{"formula": "Sc2ZnRh4Al", "sg": "P4/mmm", "xc": "ML-r2SCAN meta-GGA", "absorptive part of the interband relative permittivity at 1 eV": 40}